Surrogate-model predictions

Task: estimate the ML-predicted r²SCAN result for the niobium–vacancy pair moving on the silicon sublattice in silicon (Si) (charge state 0).
Answer: migration barrier 2.13 eV

Q: What does ML-predicted r²SCAN give for interstitial yttrium (Y<sub>i</sub>) diffusion in α-quartz germania (charge state +1)?
A: The migration barrier is 0.74 eV.

Task: estimate the estimated HSE06 result for interstitial titanium (Ti<sub>i</sub>) diffusion in 4H-silicon carbide (charge state 0).
Answer: migration barrier 2.75 eV

Task: estimate the ML-HSE06 result for Cd migration by the interstitial mechanism in Si3N4 (P63/m) (β-phase, charge +2).
Answer: migration barrier 0.1 eV